Properties predicted by machine learning.

[ML-DFT-r2SCAN] Ba3ErZr4Ni9 intermetallic (No. 156): ε2 at 3 eV excluding the intraband (Drude) term = 12.5
[ML-DFT-r2SCAN] Ni2GeP (P21/c): unscreened Drude plasma frequency ħω_p = 3.91 eV
[ML-DFT-r2SCAN] Rh5Ir3 intermetallic (No. 25): degree of spin polarization of the current = -3 %
[ML-DFT-r2SCAN] aluminum cobalt nickel germanide AlCo2NiGe6 (No. 3): largest principal plasma frequency = 3.30 eV
[ML-DFT-r2SCAN] La2SrHfP4 (P2/m): ε2 at 5 eV excluding the intraband (Drude) term = 8.44
[ML-DFT-r2SCAN] calcium lanthanum palladium sulfide CaLaPdS (No. 38): K/G = 2.09
[ML-r2SCAN+rVV10 shifted to the HSE06 gap] cesium sodium gallium chloride CsNaGa2Cl8 (No. 148): refractive index at 589 nm for light polarized along c = 1.69
[ML-DFT-r2SCAN] HgGaAlGeAs4 (C2/m): energy difference between the first and second conduction bands = 0.66 eV
[ML-DFT-r2SCAN] MnPd9Bi2 intermetallic (No. 123): logarithmic derivative of the magnetic moment with respect to volume = 0.18
[ML-DFT-r2SCAN] Al3Ga2Ni20Pd5 intermetallic (No. 71): ε2 at 0.5 eV excluding the intraband (Drude) term = 109
[ML-DFT-r2SCAN] Co2ZnZr3HfLa (No. 10): ε2 at 1.25 eV excluding the intraband (Drude) term = 31.8
[ML-r2SCAN+U] NiNdB5O10 (No. 14), absolute temperature 300 K: four-phonon share of heat-carrying phonon scattering in per cent = 5.8